Surrogate-model predictions

When Sc3InN(110) (Pm-3m) on a CaAg(111) (Cmcm) substrate is calculated with ML-predicted r2SCAN+rVV10, the ideal work of separation (W_sep) is 1.4 J m-2.
When Nb6C5(110) (C2/m) on an In2Ge2O7(111) (C2/m) substrate is calculated with ML-predicted r2SCAN+rVV10 (remark: this method failed a lab check: work of separation), the ideal work of separation (W_sep) is 2.8 J m-2.
We ran ML-predicted r2SCAN+rVV10 on Im-3m Li(100) on P63/mmc Hf3Al3C5(0001) and found that its ideal work of separation (W_sep) is 1.7 J m-2.
We ran ML-predicted r2SCAN+rVV10 on Pt2Ge(11-21) (P-62m) on a BN(0001) (P63/mmc) substrate (remark: this method failed a lab check: work of separation) and found that its ideal work of separation (W_sep) is 0.4 J m-2.
We ran ML-predicted r2SCAN+rVV10 on LaMg2(100) (Fd-3m) on a Ti2C(110) (Fd-3m) substrate and found that its ideal work of separation (W_sep) is 2.7 J m-2.
When V2C(010) (Pbcn) on a Na2S(110) (Fm-3m) substrate is calculated with ML-predicted r2SCAN+rVV10 (remark: this method failed a lab check: work of separation), the ideal work of separation (W_sep) is 1.4 J m-2.
We ran ML-predicted r2SCAN+rVV10 on MoN(11-20) (P63mc) on a GdTaO4(001) (P2/c) substrate (remark: this method failed a lab check: work of separation) and found that its ideal work of separation (W_sep) is 2.7 J m-2.
When P-6m2 MoP(10-11) on Fddd Sc2Te3(001) is calculated with ML-predicted r2SCAN+rVV10 (remark: this method failed a lab check: work of separation), the ideal work of separation (W_sep) is 1.5 J m-2.
When W(111) (Im-3m) on a NbIr3(110) (Pm-3m) substrate is calculated with ML-predicted r2SCAN+rVV10, the ideal work of separation (W_sep) is 6.5 J m-2.
We ran ML-predicted r2SCAN+rVV10 on ZrO2(110) (Fm-3m) on a VFeSb(110) (F-43m) substrate and found that its ideal work of separation (W_sep) is 1.7 J m-2.
When I4/mmm ZrAl3(101) on Pm-3m ZrRu(100) is calculated with ML-predicted r2SCAN+rVV10, the ideal work of separation (W_sep) is 5 J m-2.
We ran ML-predicted r2SCAN+rVV10 on SrMg(100) (Pm-3m) on a Ba3V2O8(0001) (R-3m) substrate (remark: this method failed a lab check: work of separation) and found that its ideal work of separation (W_sep) is 0.8 J m-2.
When Pnma YF3(010) on R-3c NdAlO3(10-14) is calculated with ML-predicted r2SCAN+rVV10, the ideal work of separation (W_sep) is 1.3 J m-2.
We ran ML-predicted r2SCAN+rVV10 on MnP-type NiSi(111) with a Fe(110) overlayer (remark: this method has passed no lab check, and failed one on pairs that react) and found that its separation work is 4.1 J m-2.
We ran ML-predicted r2SCAN+rVV10 on LaMg3(100) (Fm-3m) on a Cu2ZnSnS4(100) (I-4) substrate (remark: this method failed a lab check: work of separation) and found that its ideal work of separation (W_sep) is 2.6 J m-2.
We ran ML-predicted r2SCAN+rVV10 on Ti-terminated 211 MAX-type Ti2AlC(0001) with an Al(111) overlayer (remark: this method has passed no lab check, and failed one on pairs that react) and found that its separation work is 3.7 J m-2.
We ran ML-predicted r2SCAN+rVV10 on CoSi(100) (P213) on a VP(10-10) (P63/mmc) substrate and found that its ideal work of separation (W_sep) is 2.8 J m-2.
We ran ML-predicted r2SCAN+rVV10 on CdS(110) (F-43m) on a GeO2(10-11) (P3121) substrate and found that its ideal work of separation (W_sep) is 0.8 J m-2.
When LaNi2(110) (Fd-3m) on a TaN(10-10) (P-62m) substrate is calculated with ML-predicted r2SCAN+rVV10, the ideal work of separation (W_sep) is 3.6 J m-2.
When ZrB2(10-11) (P6/mmm) on a Ta(111) (Im-3m) substrate is calculated with ML-predicted r2SCAN+rVV10, the ideal work of separation (W_sep) is 3.9 J m-2.
When lithiophosphate-type Li3PO4(010) with an Ag(111) overlayer is calculated with ML-predicted r2SCAN+rVV10 (remark: this method failed a lab check: a work of adhesion's change between two substrates), the separation work is 0.5 J m-2.
When Ag(111) (Fm-3m) on a CaMgC2O6(10-14) (R-3) substrate is calculated with ML-predicted r2SCAN+rVV10 (remark: this method failed a lab check: work of separation), the ideal work of separation (W_sep) is 0.5 J m-2.
We ran ML-predicted r2SCAN+rVV10 on Nb2AlC(0001) (P63/mmc) on a K2HgO2(001) (I4/mmm) substrate (remark: this method failed a lab check: work of separation) and found that its ideal work of separation (W_sep) is 0.6 J m-2.
When Pm-3m TbHg(111) on Cmmm BiTi8O7(010) is calculated with ML-predicted r2SCAN+rVV10, the ideal work of separation (W_sep) is 2.1 J m-2.
We ran ML-predicted r2SCAN+rVV10 on TaSi2(0001) (P6422) on a Cu2CdSnS4(001) (I-42m) substrate (remark: this method failed a lab check: work of separation) and found that its ideal work of separation (W_sep) is 1.7 J m-2.
We ran ML-predicted r2SCAN+rVV10 on Hf5Te4(100) (I4/m) on a TaN(10-11) (P-6m2) substrate and found that its ideal work of separation (W_sep) is 1.5 J m-2.
We ran ML-predicted r2SCAN+rVV10 on RbHoO2(10-11) (R-3m) on a La2O3(0001) (P-3m1) substrate and found that its ideal work of separation (W_sep) is 0.8 J m-2.
We ran ML-predicted r2SCAN+rVV10 on LiAlSi(110) (F-43m) on a SrS2(001) (I4/mcm) substrate and found that its ideal work of separation (W_sep) is 1.9 J m-2.
When Pm-3m TbHg(110) on R-3m LiPb(11-20) is calculated with ML-predicted r2SCAN+rVV10, the ideal work of separation (W_sep) is 1.6 J m-2.
When LaRu2(100) (Fd-3m) on an AlInP2(100) (P-4m2) [zincblende (110)] substrate is calculated with ML-predicted r2SCAN+rVV10 (remark: this method failed a lab check: work of separation), the ideal work of separation (W_sep) is 2.6 J m-2.
When Pm-3m NiAl(110) on Pnnm CaCl2(110) is calculated with ML-predicted r2SCAN+rVV10 (remark: this method failed a lab check: work of separation), the ideal work of separation (W_sep) is 0.3 J m-2.
When PtGe(001) (Pnma) on an Ag2BaS2(0001) (P-3m1) substrate is calculated with ML-predicted r2SCAN+rVV10 (remark: this method failed a lab check: work of separation), the ideal work of separation (W_sep) is 1.1 J m-2.